C5H5ClCuBr3O2 (space group P21/c) by ML-r²SCAN+rVV10 -> longitudinal elastic wave velocity (vl) 2.76 km/s
CdSiO3 (space group R-3c) by ML-HSE06 hybrid DFT -> birefringence Δn 0.021
SbSiSe3 (space group R-3) by ML-r²SCAN+rVV10 -> max. phonon frequency 500 1/cm
MgSr2CaPd intermetallic (space group P4/mmm) by ML-r2SCAN meta-GGA -> imaginary part of the dielectric function at 633 nm 6.1